a-Ga28Se44S28 by ML-r2SCAN+rVV10 (remark: a learned potential made the glass) => E 24.7 GPa
Y2CS (R3m) by ML-r2SCAN => bulk modulus K 107 GPa
a-SiO2/a-HfO2 heterostructure with a ternary oxide interlayer of 75 cation% Tb and 25 cation% Be by ML-r2SCAN (remark: a learned potential made the glass; this method failed a lab check; the HfO2 is largely crystalline) => Vth shift -0.330 V
Fr2SrF4 (I4/mmm) by ML-r2SCAN and HSE06 => high-frequency relative permittivity 2.23
Ta4Fe3Be (P4/mmm), (103) surface by ML-r2SCAN => electron work function 4.38 eV
Pr2Mo3O12 (C2/c) by ML-HSE06 (remark: 4f levels left out) => estimated band-gap energy 4.85 eV
Sn2RuSe6 (R-3), temperature: 300 K by ML-r2SCAN => isotopically pure lattice thermal conductivity 5.7 W/mK
TbCoSi2(131) surface (Cmcm) by ML-r2SCAN => surface energy σ 1.54 J m⁻²
AlGaN2(000-1)–VP interface by ML-r2SCAN with HSE06 band edges (remark: this method failed a lab check) => n-type barrier height 1.27 eV
Nb3Ni8Zn3Al2 (C2/m) by ML-r2SCAN => ΔHf -0.33 eV atom⁻¹
B5P2(100) surface (C2/c) by an ML model of the study of adsorption in HSE06+D4 (starting from r2SCAN's structures) => HSE06+D4 adsorption energy of hydrogen -0.90 eV
LaZrGe2 (P21/m), lanthanum interstitial migration, path: the easiest by ML-r2SCAN on a learned potential's paths => migration energy ΔEm 0.69 eV
yttrium palladium bismuthide (F-43m), palladium-site vacancy, growth conditions giving the lowest defect formation energy by ML-r2SCAN with HSE06 band edges (remark: further charges may be stable) => defect formation enthalpy with the Fermi energy at midgap 0.28 eV
amorphous Al61Si24Sr15 oxide by an ML model of a learned potential => density (d) 2.98 g/cc
SmHfZr4PbSbO16(001) surface (P1) by ML-r2SCAN => surface energy σ 1.24 J m⁻²
GaN/La0.7Hf0.3O1.41N0.16 interface by ML-r2SCAN with hybrid band edges (remark: a learned potential made the glass; this method failed a lab check) => conduction band offset ΔEc (positive if lower in GaN) 1.58 eV